Machine-learning estimates, not calculations

crystal  theory  ideal work of separation [J m-2]
Cr<sub>3</sub>Si(100) covered by Nb<sub>4</sub>N<sub>5</sub>(001)  surrogate r2SCAN+rVV10  3.26